Approximate values from a learned model.

At the ML-r2SCAN+rVV10 level, amorphous Zn83Ag17 oxide (remark: a learned potential made the glass) shows a density ρ of 5.90 g/cc.

According to an ML model of a learned potential, amorphous Ga45Ta40Mg15 oxide has a density ρ of 5.58 g/cc.